{"formula": "Ba2ScAg5S6", "sg": "P-3c1, #165", "case": "at T = 300 K", "xc": "ML-r2SCAN", "median vg of heat-carrying phonons [km/s]": 1.7}
{"formula": "SrHg3S6", "sg": "P21/m, #11", "case": "at T = 300 K", "xc": "ML-r2SCAN+rVV10", "median vg of heat-carrying phonons [km/s]": 1.4}
{"formula": "CaCdS2", "sg": "P-4m2, #115", "case": "at T = 300 K", "xc": "ML-r2SCAN", "median vg of heat-carrying phonons [km/s]": 2.2}
{"formula": "Sr6CuRu2O12", "sg": "C2/m, #12", "case": "at T = 300 K", "xc": "ML-r2SCAN", "median vg of heat-carrying phonons [km/s]": 3.0}